single-layer antimonene/Mo(110) interface / ML-r²SCAN+rVV10 / unrelaxed W_sep 1.8 J/m²
orthorhombic CaO32Rh7SV7 (Fmm2) / ML-hybrid DFT (HSE06) / predicted bandgap 1.1 eV
In(101) on a ZrSi2(111) (C49 structure) substrate / ML-r²SCAN+rVV10 (remark: this method failed a lab check) / interfacial cleavage energy 1.3 J/m²
glassy Si-Hf-O-N (cation ratio Si:Hf = 80:20, N/(N+O) = 0.19) / ML-r²SCAN+rVV10 (remark: a learned potential made the glass) / density 3.7 g/cm3
hexagonal CaAgP(10-10) on a cubic AgSbF6(100) substrate / ML-r²SCAN+rVV10 (remark: this method failed a lab check) / work of separation (WoS) 1.9 J/m²
C7H7NO2 (P212121) / ML-r²SCAN+rVV10 / m_e* 6 m_e
amorphous SiO2/HfO2 with an oxide layer of Nb / ML-DFT (r2SCAN) (remark: a learned potential made the glass; this method failed a lab check; the HfO2 is largely crystalline) / ΔV_th -0.24 V
glassy SiLaOx (Si:La = 55:45) / ML-r²SCAN+rVV10 (remark: a learned potential made the glass) / E-modulus 75 GPa
rhombohedral BiSSbTe2 (R3m) / ML-r²SCAN+rVV10 / formation energy per atom -0.3 eV atom⁻¹
monoclinic zinc nickel tungsten oxide (ZnNiWO5) (Cm) / ML-r²SCAN+U / effective mass of holes 3.0 m_e
In0.1875Al0.3125Ga0.5N/InAlN (In fraction 0.1875) heterostructure (substrate: GaN(0001)) / ML-HSE06 + spin-orbit coupling (remark: this method failed a lab check) / conduction band offset E_c(In0.1875Al0.8125N) − E_c(In0.1875Al0.3125Ga0.5N) 0.5 eV
amorphous Ga35Zn34In31 oxide / ML-DFT (r2SCAN) (remark: a learned potential made the glass) / ε_s 14
TiPt8 contact on O-terminated diamond(111) / ML-r²SCAN with HSE06 band edges (remark: this method failed a lab check) / barrier height Φ_Bn 3.7 eV
glassy Zn–N–H (62 at.% Zn, 14 at.% N and 24 at.% H, 2.093 g/cm3) / ML-DFT (r2SCAN) (remark: a learned potential made the glass) / ε_s 15
orthorhombic scandium tantalum boride (ScTa4B6) (Cmmm) / ML-DFT (r2SCAN) / formation energy per atom -0.9 eV atom⁻¹
crystalline HfZr on amorphous HfSiO4 with 2 O/nm² between them / ML-DFT (r2SCAN) (remark: a learned potential made the glass; this method failed a lab check) / eWF 3.9 eV
Pnnm CuSe2(010) on C2/c Ta2O5(110), fit 2 / ML-r²SCAN+rVV10 (remark: this method failed a lab check) / work of separation (WoS) 0.5 J/m²
glassy Ge–As–Sb–Te (18 at.% Ge, 9 at.% As, 24 at.% Sb and 49 at.% Te) / ML-r²SCAN+rVV10 (remark: a learned potential made the glass) / density 5.7 g/cm3
triclinic CoLaMgO6W (P1) / ML-HSE06, on the structure from r²SCAN+U / clamped-ion dielectric permittivity ε(∞) 4.7
Cu3Os gate electrode on SiO2 / ML-DFT (r2SCAN) (remark: a learned potential made the glass; this method failed a lab check) / eWF 4.1 eV
monoclinic barium calcium aluminum antimonide (Ba2CaAl2Sb4) (C2/m) / ML-hybrid DFT (HSE06) / predicted bandgap 0.2 eV
Sr4Mg2B3Sb3O18 (P3121), Sb and B on each other's sites, charge: 0 / ML-r²SCAN+U / antisite pair formation energy (nearby sites) 2.8 eV
AlSb/Zn0.625Mg0.375Se on GaSb(001) / ML-HSE06 + spin-orbit coupling (remark: this method failed a lab check) / valence band offset E_v(AlSb) − E_v(Zn0.625Mg0.375Se) 1.3 eV
YRhPdAu (Pmmm) / ML-DFT (r2SCAN) / intraband plasma frequency 4.4 eV
crystalline Al3V gate electrode on Al2O3 / ML-DFT (r2SCAN) (remark: a learned potential made the glass; this method failed a lab check) / eWF 3.7 eV
PbNiTeO6 (P63/mmc), neutral O vacancy, O-rich / ML-r²SCAN+rVV10 / defect formation enthalpy ΔH_f 2.0 eV
Zr3Sc5Cu3 (Pm) / ML-DFT (r2SCAN) / resistivity ρ at 300 K 169 μΩ cm
orthorhombic Al4C9CuMg3Si4 (Cmcm) / ML-DFT (r2SCAN) / r2SCAN high-frequency relative permittivity 8
glassy PbTiScWOx (Pb:Ti:Sc:W = 65:15:11:9) / ML-DFT (r2SCAN) (remark: a learned potential made the glass) / ε_s 22
SiGe (Ge fraction 0.15625)/Ge heterostructure (substrate: Si(110)) / ML-HSE06 + spin-orbit coupling (remark: this method failed a lab check) / conduction band offset E_c(Ge) − E_c(Si0.84375Ge0.15625) 0.1 eV
monoclinic CuAl(001) on a cubic ThP(100) substrate / ML-r²SCAN+rVV10 (remark: this method failed a lab check) / work of separation (WoS) 2.0 J/m²
K8SnO6 (P63cm) / ML-DFT (r2SCAN) / shear modulus G 15 GPa